| Formula | Method | Shortest distance across the interface [angstrom] |
|---|---|---|
| R$\bar{3}$m NaHoS$_2$(0001)/Fm$\bar{3}$m SrF$_2$(110), lattice match 3 | ML-r2SCAN+rVV10 | 2.24 |